Estimates, from a fitted model

Each compound, then its ML-estimated volume per atom [Å³ per atom]
Cs2LiLa(ON)6 = 16.39
SrLi2Hg2O4 (space group P4/nbm) = 14.50
KCoAs2S7 = 23.3
MnSi2Sb2H6O6 = 13.36
NaZrHN2 = 12.48
BSr7Br3O7 = 20.1
La2WSe3O12 = 14.37
Ba3C8DyO13Y2 = 14.04
Ba3Na3GaP4 = 27.6
CrS0.6O0.4Br = 20.9
Cu2.95SbSe3.8S0.2 = 22.5
CaNi2Fe(AsO4)3 = 11.99
Ag2H11I2C5NO = 13.04
K2RbCa4F11 = 16.74
Nd2Mn3MoO12 = 12.02
Rb2Pb2C3O6F3 = 15.37
Al4PtC4 = 11.63
RbBePO4 = 13.12
Ca2Li5GaP4O16 (space group Cc) = 11.07
AgB3Ir4 (space group Pmmm) = 11.80
TiHN = 8.29
CrCl6 = 26.1
MoGa0.001S1.999 = 17.67
AlCl2 = 27.9
C6O2NaBrCl4 = 18.58
Li3Al4P2O8F9 = 10.25
CdTl16C6I4S2O = 26.6
ZrSnSb2 = 25.1
AlC5O5 (space group C2/c) = 15.21
ScPd2Al (space group Fm-3m) = 15.89
Eu3.68Sr0.32Ta2S9 = 23.0
Eu5S3 = 29.6